Surrogate-model predictions

Crystal & Method & Remark & Work of separation [J/m²] \\
\hline
film of Ti$_{2}$GaN (0001) [P6$_{3}$/mmc] on Sr$_{2}$ZnN$_{2}$ (001) [I4/mmm] & estimated r²SCAN+rVV10 & this method failed a lab check: work of separation & 0.93 \\